These calculated values have been blurred a little, so none is exact.

The approximate DFT (r2SCAN) data give the association energy (energy cost of separating the pair) for (Zn_Al-Zr_Al)²⁺ from Zn_Al⁺ + Zr_Al⁺ for Zr_Al–Zn_Al in sapphire (Al2O3) as about -0.31 eV.
[approximate DFT (r2SCAN)] The association energy (energy cost of separating the pair) for (C_N-Mg_B)⁺ from C_N⁰ + Mg_B⁺ for Mg_B–C_N in h-BN (P6_3/mmc) is about 0.85 eV.
We report the approximate PBE0 association energy (energy cost of separating the pair) for (Mo_In-H_i)³⁺ from Mo_In²⁺ + H_i⁺ for H_i–Mo_In in bixbyite In2O3 as -0.56 eV.
In this work, the association energy (energy cost of separating the pair) for EF = Ev + Eg/2 for Ge_Si–Al_Si in 4H-CSi (P6_3mc) at the approximate hybrid DFT (HSE06) level is 0.33 eV.
The approximate hybrid DFT (HSE06) value of the association energy (energy cost of separating the pair) for EF = Ev + Eg/2 for Ga on Ge's site next to Ga on Ge's site in rutile GeO2 (P42/mnm) is about -0.3 eV.
Approximate hybrid DFT (HSE06) puts the association energy (energy cost of separating the pair) for p-type limit, EF = Ev for F_i–Sn_In in GaInO4Zn (P2/m, an ordered alloy) (remark: Sn_In–F_i(+2) can rearrange into a lower defect; Sn_In–F_i can rearrange into a lower defect; F_i can rearrange into a lower defect) at about -0.50 eV.
In this work, the association energy (energy cost of separating the pair) for (Ti_Hf-F_i)²⁻ from Ti_Hf⁻ + F_i⁻ for F_i–Ti_Hf in monoclinic HfO2 (remark: Ti_Hf–F_i can rearrange into a lower defect; F_i can rearrange into a lower defect) at the approximate DFT (r2SCAN) level is about 0.4 eV.
Question: For F_i–Al_Si in alpha-quartz O2Si (remark: Al_Si–F_i(0) can rearrange into a lower defect; Al_Si–F_i can rearrange into a lower defect; F_i can rearrange into a lower defect), what is the association energy (energy cost of separating the pair) for (Al_Si-F_i)⁰ from Al_Si⁰ + F_i⁰ in approximate DFT (r2SCAN)? Answer: 1.2 eV.
For reference, the approximate PBE0 association energy (energy cost of separating the pair) for (C_O-N_O)⁷⁺ from C_O⁶⁺ + N_O⁺ for C on O's site next to N on O's site in monoclinic ZrO2 (P21/c) (remark: C_O–N_O(+7) may not be converged; C_O(+6) may not be converged; a level of C_O–N_O may be missing) is about 0.7 eV.
For the association energy (energy cost of separating the pair) for EF = Ev + Eg/2 for Na on Cd's site next to a vacancy of Cd in zinc-blende CdTe (F-43m), the approximate hybrid DFT (HSE06) value is 0.07 eV.
Property: association energy (energy cost of separating the pair) for p-type limit, EF = Ev; system: As on Ge's site next to N on O's site in rutile GeO2 (P42/mnm) (remark: As_Ge–N_O(+6) may not be converged; the host may rearrange around As_Ge–N_O(+6); N_O(+5) can rearrange into a lower defect; N_O(+5) may not be converged; the host may rearrange around N_O(+5)); approximate hybrid DFT (HSE06) value: -0.70 eV.
